Machine-learning estimates for real and hypothetical materials (not calculations):

ML-r²SCAN run on Ti₃ScZr₃LuC₈ in I4̄m2 finished: Young modulus = 355 GPa
ML-r2SCAN+rVV10 run on Tl₅NbTi₃Na₃Cl₂₄ in P312 finished: m_e* in the ab plane = 12.0 m_0
ML-r2SCAN+rVV10 run on La2AgSb4 in P-4m2 finished: estimated E_g (with SOC) = 0.00 eV
ML-r²SCAN run on RuCoNb₆ in Pm3̄ finished: reflectivity for light of wavelength 633 nm = 67.6 %
ML-r2SCAN+rVV10 run on Zr(0001) on AlPO4(10−12) (berlinite structure) (remark: this method failed a lab check) finished: equilibrium contact angle = 99 deg
ML-HSE06 run on Ca3SbP in P21/c finished: estimated E_g (with SOC) = 1.41 eV
ML-HSE06+D3 run on SnRaAs₂ in C2/c finished: estimated lowest direct bandgap = 1.28 eV
ML-r²SCAN run on Mg2Cd2TeSe3 in C2, at 300 K finished: percentage contribution of four-phonon processes to the scattering of heat-carrying phonons = 17.7
ML-r2SCAN+rVV10 run on KSbTeSe in P2₁/m, T = 300 K finished: lattice thermal conductivity κ_L for 100 nm grains = 0.76 W/mK
ML-r²SCAN run on LiYP4O12 in C2/c, at 300 K finished: percentage contribution of four-phonon processes to the scattering of heat-carrying phonons = 12.9
ML-r2SCAN+rVV10 run on HgCaRbBr₅ in C2/c finished: stiffness coefficient c12 = 12 GPa
ML-r²SCAN run on Sc8Cu2P7Pd14Rh in Cmcm finished: lowest bulk plasmon energy = 15.7 eV
ML-r²SCAN run on TiWO5 in P21/c finished: estimated lowest direct bandgap = 2.42 eV
ML-r²SCAN run on LiMn4RhPd2 in P-3m1 finished: net spin moment = 0.000 μB/atom
ML-r²SCAN run on GeNpCuSe₂S in Cmcm finished: universal anisotropy index (5G_V/G_R + K_V/K_R − 6) = 0.53
ML-r²SCAN run on Ag2PdGa in P4/mmm finished: stiffness coefficient c33 = 143 GPa
ML-r2SCAN+rVV10 with HSE06 band edges run on Hf₃AlN(001)/SrTa₄O₁₁(112̄0) Schottky contact (remark: this method failed a lab check) finished: Φ_Bp = 4.28 eV
ML-r²SCAN run on Ca4Sc10Co4PdRh in P4/mbm finished: lowest Drude plasma frequency = 1.41 eV
ML-r²SCAN run on Ti₁₁CaB₂₄ in R3̄m finished: stiffness coefficient c11 = 595 GPa
ML-HSE06 run on PtSeS in P63mc finished: birefringence magnitude = 1.342
ML-r2SCAN+rVV10 run on Ag₅Li₂Rb₃Te₃Se₂ in P1̄ finished: estimated lowest direct bandgap = 1.20 eV
ML-r²SCAN run on Au₆Pd₈Zn₃V₄ in I4̄m2 finished: resistivity × MFP along the best axis = 18.4 ×10⁻¹⁶ Ω m²
ML-r²SCAN run on LaSF in P6̄m2 finished: maximum energy harvesting figure of merit = 8.35 GPa
ML-r²SCAN run on In₄IrNiHo₂ in Amm2 finished: R at the reflectance dip = 47.5 %
ML-r²SCAN run on Rh₄La₃As₂ in C2/m finished: Poisson's ratio σ = 0.376
ML-r²SCAN run on Sn₃Mn₁₁La₆B₆C₅ in Ima2 finished: R at the reflectance dip = 43.0 %
ML-r²SCAN run on BaMoO4 in I41/a finished: maximum polar LO phonon wavenumber = 896 cm-1
ML-r2SCAN+rVV10 run on amorphous (ZrO₂)₀.₇₀₁(Al₂O₃)₀.₂₄₇(Ta₂O₅)₀.₀₅₂ (remark: a learned potential made the glass) finished: mean cation coordination number = 5.78
ML-r²SCAN run on ZnPt₃ in Cmmm finished: σ_abs/V for a small spherical nanoparticle in water at λ = 700–1350 nm = 3.16 μm²/μm³
ML-r2SCAN+rVV10 run on Bi₂Al₂Ca₄SrSb in P6̄ finished: Im ε_inter at ħω = 2 eV = 11.9
ML-r2SCAN+U and HSE06 run on Pt₂PdTiO₆ in Cmmm finished: combined IR intensity of all vibrational modes = 7261 km/mol
ML-r2SCAN+rVV10 shifted to the HSE06 gap run on C₁₂H₁₇SbO₂S₄ in P1̄ finished: direct absorption onset at α = 1 μm⁻¹ = 3.21 eV